Estimated by a model fitted to DFT

* TaNi$_{3}$ (010) [Pmmn]/PdTe$_{2}$ (0001) [P$\bar{3}$m1] interface: estimated r2SCAN+rVV10 work of separation W$_{sep}$ 2.68 J/m^2
* Fm-3m LuS(100) on R-3m LaCuO2(01-12): estimated r2SCAN+rVV10 (remark: this method failed a lab check: work of separation) work of separation W$_{sep}$ 1.29 J/m^2